{"formula": "tetragonal Ag8Ba16LaO32Sc7", "sg": "I4/mmm", "case": "gadolinium-for-barium substitution (Gd_Ba)", "xc": "ML-r2SCAN with HSE06 band edges", "remark": "further charges may be stable; 4f levels left out", "transition level above valence band (+1/0) [eV]": 3.00}